# Machine-learning estimates for possibly hypothetical materials

Within ML-DFT (r2SCAN), Mg4Zr3Al3Pd4 [C2/m] is found to have a width of hyperbolic range of 0.00 eV.
Al₂SnTe [Cmcm] was studied in ML-DFT (r2SCAN), where its width of hyperbolic range equals 0.00 eV.
Co₂Cu₃Ga₄ [P3̄m1] was studied in ML-DFT (r2SCAN), where its width of hyperbolic range equals 0.00 eV.
C₇MoSc₁₂ [R3̄] was studied in ML-DFT (r2SCAN), where its width of hyperbolic range equals 0.00 eV.
Within ML-DFT (r2SCAN), As₂BPd₂ [P4/nmm] is found to have a width of hyperbolic range of 0.00 eV.
Sr6CoZn [C2/m] was studied in ML-r2SCAN+rVV10, where its width of hyperbolic range equals 0.00 eV.
Within ML-DFT (r2SCAN), Cr₂O₁₉Pt₃Sr₃Ti₄ [P4/mmm] is found to have a width of hyperbolic range of 0.25 eV.
AlIrPtY₂ [Imm2] was studied in ML-DFT (r2SCAN), where its width of hyperbolic range equals 0.00 eV.